Surrogate-model predictions

surrogate r²SCAN+rVV10 run on cubic Cr₃Si (100) on an orthorhombic AuSn₄ (010) substrate finished: interfacial work of separation = 2.52 J/m2
surrogate r²SCAN+rVV10 run on hexagonal MoS₂ (0001) on a cubic Mg₂Sn (110) substrate finished: interfacial work of separation = 0.38 J/m2
surrogate r²SCAN+rVV10 run on hexagonal Mg (0001) on a hexagonal NbAu₂ (112̄0) substrate finished: interfacial work of separation = 2.68 J/m2
surrogate r²SCAN+rVV10 run on P63/mmc Ta2AlC(0001) on P63mc ZnO(10-10) (remark: this method failed a lab check: work of separation) finished: interfacial work of separation = 2.71 J/m2
surrogate r²SCAN+rVV10 run on tetragonal In (110) on a tetragonal AgGaTe₂ (101) substrate (remark: this method failed a lab check: work of separation) finished: interfacial work of separation = 0.72 J/m2
surrogate r²SCAN+rVV10 run on hexagonal Os (101̄1) on a hexagonal Be (0001) substrate finished: interfacial work of separation = 4.89 J/m2
surrogate r²SCAN+rVV10 run on cubic LiAlGe (110) on an orthorhombic LaScO₃ (001) substrate finished: interfacial work of separation = 1.89 J/m2
surrogate r²SCAN+rVV10 run on rhombohedral Bi (011̄2) on a rhombohedral B₆As (101̄1) substrate (remark: this method failed a lab check: work of separation) finished: interfacial work of separation = 1.82 J/m2
surrogate r²SCAN+rVV10 run on rhombohedral Cs₂O (0001) on a tetragonal K₂PtCl₄ (100) substrate finished: interfacial work of separation = 0.33 J/m2
surrogate r²SCAN+rVV10 run on orthorhombic GdAlO₃ (100) on a cubic GaSb (110) substrate finished: interfacial work of separation = 0.51 J/m2
surrogate r²SCAN+rVV10 run on Pnma Sr3GeO(100) on R-3c AlF3(10-14) finished: interfacial work of separation = 1 J/m2
surrogate r²SCAN+rVV10 run on TiN (001)/NbSi₂ (0001) interface (remark: this method has passed no lab check, and failed one on pairs that react) finished: interfacial work of separation = 2.25 J/m2
surrogate r²SCAN+rVV10 run on R-3 Pd20Te7(01-12) on Fddd TiSi2(111) finished: interfacial work of separation = 2.81 J/m2
surrogate r²SCAN+rVV10 run on tetragonal TaAs (001) on a trigonal PtSe₂ (0001) substrate finished: interfacial work of separation = 1.52 J/m2
surrogate r²SCAN+rVV10 run on Al₃Sc (111)/V-terminated V₂AlC (0001) interface (remark: this method has passed no lab check, and failed one on pairs that react) finished: interfacial work of separation = 3.92 J/m2
surrogate r²SCAN+rVV10 run on tetragonal Ba₃TiS₅ (001) on a cubic MgSe (100) substrate finished: interfacial work of separation = 0.53 J/m2
surrogate r²SCAN+rVV10 run on tetragonal Ga₂Te₅ (100) on a rhombohedral RbLuSe₂ (0001) substrate finished: interfacial work of separation = 0.34 J/m2
surrogate r²SCAN+rVV10 run on cubic Rb₂SnCl₆ (110) on a rhombohedral Sb₂TeSe₂ (0001) substrate finished: interfacial work of separation = 0.19 J/m2
surrogate r²SCAN+rVV10 run on orthorhombic Hf₃AlN (001) on a cubic ThP (100) substrate finished: interfacial work of separation = 2 J/m2
surrogate r²SCAN+rVV10 run on orthorhombic BaBr₂ (100) on an orthorhombic Ca₃VN₃ (100) substrate finished: interfacial work of separation = 0.91 J/m2
surrogate r²SCAN+rVV10 run on C2/c CaGa4O7(100) on Cmc21 Al4CO4(010) finished: interfacial work of separation = 1.89 J/m2
surrogate r²SCAN+rVV10 run on cubic InTe (111) on an orthorhombic KAs (010) substrate (remark: this method failed a lab check: work of separation) finished: interfacial work of separation = 0.43 J/m2
surrogate r²SCAN+rVV10 run on F-43m ZnS(110) on R-3m RbErO2(10-14) finished: interfacial work of separation = 0.7 J/m2
surrogate r²SCAN+rVV10 run on hexagonal AlTi₄N₃ (0001) on a cubic LaPb₃ (111) substrate finished: interfacial work of separation = 2.73 J/m2